crystal & symmetry & case & method & remark & result \\
\hline
As$_{14}$Ge$_{23}$Se$_{63}$ glass & - & - & an ML model of a learned potential & - & mass density (ρ) 4.03 g/cm3 \\
tetragonal silver iron tin sulfide (Ag$_6$Fe$_2$SnS$_8$) & P$\bar{4}$m2 & - & ML-HSE06 & - & predicted bandgap 1.51 eV \\
NiIrF6 & P-31c & (10-12) surface & ML-r²SCAN & - & surface energy 0.61 J/m2 \\
S$_{48}$Se$_{30}$Si$_{22}$ glass & - & - & ML-r²SCAN with HSE06's shift & a learned potential made the glass; this method failed a lab check & predicted E$_{Tauc}$ 2.31 eV \\